Properties predicted by machine learning for materials that may not exist (not first-principles results)

Task: estimate the ML-r²SCAN result for a CsLi5Ta6O12(10-12) slab in P-3, No. 147.
Answer: ionization energy 2.44 eV

Q: What does an ML model of the study of adsorption in HSE06 (starting from r2SCAN's structures) give for a Dy2Zn2Sn(0 1 1) slab in Immm, No. 71?
A: The adsorption energy of H2O by HSE06 is -0.83 eV.